## (001)-oriented RaTi6O13 surface (space group No. 2), from the bulk band edges
ML-HSE06 results
ionization potential (IP): 7.87 eV

## AgGaSe2 (space group I-42d), (110) surface, from the bulk band edges
ML-HSE06 results
ionization potential (IP): 6.00 eV

## (0001)-oriented CsNaLiSb surface (space group No. 164), from the bulk band edges
ML-r2SCAN+rVV10 results
ionization potential (IP): 1.72 eV

## Zn2O(SO4) (space group No. 12), (100) facet, from the bulk band edges
ML-r²SCAN results
ionization potential (IP): 7.50 eV

## (11-20)-oriented CsGaBr4 surface (space group No. 161), from the bulk band edges
ML-r2SCAN+rVV10 results
ionization potential (IP): 7.33 eV

## CaNi(SeO4)2 (space group R-3), (0001) surface, from the bulk band edges
ML-HSE06 results
ionization potential (IP): 7.56 eV

## (001)-oriented CdSiAsP surface (space group No. 24), from the bulk band edges
ML-HSE06 results
ionization potential (IP): 5.74 eV

## Y2CrN4 (space group Pnma), (100) surface, from the bulk band edges
ML-HSE06 results
ionization potential (IP): 4.93 eV

## (001)-oriented Ba3Cu2O5 surface (space group No. 71), from the bulk band edges
ML-HSE06 results
ionization potential (IP): 3.11 eV

## Sr2Mn3O8 (space group C2/m), (601) surface, from the bulk band edges
ML-r²SCAN results
ionization potential (IP): 5.65 eV

## (001)-oriented CaLaCuTe3 surface (space group No. 11), from the bulk band edges
ML-r2SCAN+rVV10 results
ionization potential (IP): 4.95 eV

## Cd2Mg2SO6 (space group C2/m), (13-1) surface, from the bulk band edges
ML-HSE06 results
ionization potential (IP): 6.22 eV

## (011)-oriented NiSnO3 surface (space group No. 63), from the bulk band edges
ML-r²SCAN results
ionization potential (IP): 7.33 eV

## Ta3AsP6O24 (space group R3), (21-34) surface, from the bulk band edges
ML-HSE06 results
ionization potential (IP): 9.14 eV

## (100)-oriented ScInO3 surface (space group No. 15), from the bulk band edges
ML-r²SCAN results
ionization potential (IP): 6.75 eV

## AgCaMn2(HPO4)2(PO4) (space group No. 15), (010) facet, from the bulk band edges
ML-r2SCAN+U results
ionization potential (IP): 5.88 eV

## Ga2ZrO5 (space group Pnma), (101) surface, from the bulk band edges
ML-HSE06 results
ionization potential (IP): 8.09 eV

## (0001)-oriented LiMg4Os2H13 surface (space group No. 194), from the bulk band edges
ML-HSE06 results
ionization potential (IP): 5.98 eV

## (001)-oriented Zn2Sn2SbP3 surface (space group No. 5), from the bulk band edges
ML-HSE06 results
ionization potential (IP): 4.68 eV

## (010)-oriented Si2WO6 surface (space group No. 2), from the bulk band edges
ML-r2SCAN+U results
ionization potential (IP): 6.23 eV

## KSbO2 (space group C2/c), (11-2) surface, from the bulk band edges
ML-HSE06 results
ionization potential (IP): 4.82 eV

## CoAuF6 (space group P-1), (-111) surface, from the bulk band edges
ML-r2SCAN+U+rVV10 results
ionization potential (IP): 9.57 eV

## Bi3LaO6 (space group Cmc21), (201) surface, from the bulk band edges
ML-HSE06 results
ionization potential (IP): 5.52 eV

## (230)-oriented SrAgAsS3 surface (space group No. 31), from the bulk band edges
ML-HSE06 results
ionization potential (IP): 5.70 eV

## (101)-oriented anti-Ruddlesden-Popper Ca4P2O surface, from the bulk band edges
ML-r2SCAN+rVV10 results
ionization potential (IP): 2.77 eV

## Ag2MgO4 (space group I41/amd), (103) surface, from the bulk band edges
ML-r²SCAN results
ionization potential (IP): 6.80 eV

## (010)-oriented Sc2Ti2O7 surface (space group No. 12), from the bulk band edges
ML-HSE06 results
ionization potential (IP): 7.72 eV

## Ta2O5 (space group P41212), (101) surface, from the bulk band edges
ML-HSE06 results
ionization potential (IP): 8.71 eV

## (100)-oriented Ba4Hg(CN2)4I2 surface (space group No. 14), from the bulk band edges
ML-HSE06 results
ionization potential (IP): 6.33 eV

## (111)-oriented Ca4PtTi2O10 surface (space group No. 64), from the bulk band edges
ML-r²SCAN results
ionization potential (IP): 4.90 eV

## LiB6Ge (space group Amm2), (001) surface, from the bulk band edges
ML-HSE06 results
ionization potential (IP): 5.80 eV

## (01-12)-oriented TlTmSe2 surface (space group No. 166), from the bulk band edges
ML-r2SCAN+rVV10 results
remark: 4f levels left out
ionization potential (IP): 4.95 eV